README: all listed values are machine-learned estimates of what the stated method would give and should not be cited as calculations or measurements. Some random noise has been added.

For an extra Cu atom between lattice sites in the interfacial region of Ti3Pt5/Si(111) (remark: an idealized interface), the best-site segregation energy expected from estimated r2SCAN is about -1.5 eV.
The entry for Ni(001) deposited over Cl at a dose of 4.3e14 cm^-2 on spinel-type MgGa2O4(001) (remark: this method failed a lab check: a work of adhesion's change between two substrates) records the estimated r2SCAN+rVV10 work of separation as about 0.4 J/m2.
For the nearest-neighbour pair of the S_i defect and one Ca atom in place of a host Ge atom in Ge, the estimated HSE06 binding energy (separated minus paired, all defects neutral) is about 1.9 eV.
Estimated HSE06 predicts the neutral binding energy (referenced to the two isolated neutral defects, positive if pairing is favoured) for SiGe, ordered as zinc blende (the real alloy is random) containing the Fe-on-Si substitution and Bi substituting for Si as nearest neighbours to be 1.4 eV.
Based on estimated HSE06, the binding energy for an added Ru atom on top of the layer and Br on the S sublattice side by side in monolayer MoS2 (remark: all defects neutral) is estimated at 2.6 eV.
Entry for a film of In(101) on polar orthorhombic hafnia-type ZrO2(210) with S at a dose of 2.6e14 cm^-2 at the interface (remark: this method failed a lab check: a work of adhesion's change between two substrates): estimated r2SCAN+rVV10 relaxed separation energy per unit area = 0.77 J/m2.
The short answer is that the estimated HSE06 pair binding energy (neutral charge states, negative if unbound) for InP (F-43m) with a single F atom replacing P sitting right next to one N atom in place of a host P atom is 0.7 eV.
As for polar orthorhombic HfO2 with Sn on the Hf sublattice sitting right next to a vacant Hf site, the binding energy (separated minus paired, all defects neutral) with estimated HSE06 comes out at about -0.3 eV.
The segregation energy (dopant energy at the best interface site minus that inside the semiconductor) that estimated r2SCAN assigns to the Ca (fcc)/Si(001) interface with the Hf interstitial (remark: an idealized interface) is about -1.6 eV.
Our estimated r2SCAN estimate of the segregation energy per atom (most stable interface position minus a position inside the semiconductor) for N on a host lattice site at the Si(111) face beneath a layer of HfN (remark: an idealized interface) is -1.5 eV.
